Surrogate-model predictions for possibly hypothetical materials:

Mg4B2Se6O25 (P-3); ML-r2SCAN shifted to the HSE06 gap; birefringence value (Δn) at λ = 589 nm 0.0148
LaBiTe3 (P2_1/m, No. 11); ML-r2SCAN+rVV10 shifted to the HSE06 gap; birefringence value (Δn) at λ = 589 nm 0.58
CdGeSbP (Cc); ML-r2SCAN shifted to the HSE06 gap; birefringence value (Δn) at λ = 589 nm 0.44
C19H16ClRh (C2); ML-r2SCAN+rVV10 shifted to the HSE06 gap; birefringence value (Δn) at λ = 589 nm 0.27
KAgNdNbO5 (P4/nmm, No. 129); ML-r2SCAN shifted to the HSE06 gap; birefringence value (Δn) at λ = 589 nm 0.026
C20H24N2O6 (P-1, No. 2); ML-r2SCAN+rVV10 shifted to the HSE06 gap; birefringence value (Δn) at λ = 589 nm 0.47
C16H21BrO (P2_1, No. 4); ML-r2SCAN+rVV10 shifted to the HSE06 gap; birefringence value (Δn) at λ = 589 nm 0.133
TlCrF4 (P2_1/c, No. 14); ML-r2SCAN+U shifted to the HSE06 gap; birefringence value (Δn) at λ = 589 nm 0.031
Mg10V3Sn2Te3S12 (Pna2_1, No. 33); ML-r2SCAN+rVV10 shifted to the HSE06 gap; birefringence value (Δn) at λ = 589 nm 0.33
Ca(SeH)I (P63mc); ML-r2SCAN+rVV10 shifted to the HSE06 gap; birefringence value (Δn) at λ = 589 nm 0.0212
SrInAgI3F3 (P-1, No. 2); ML-r2SCAN shifted to the HSE06 gap; birefringence value (Δn) at λ = 589 nm 0.194
Tb2MgS4 (Pca2_1, No. 29); ML-r2SCAN shifted to the HSE06 gap; birefringence value (Δn) at λ = 589 nm 0.049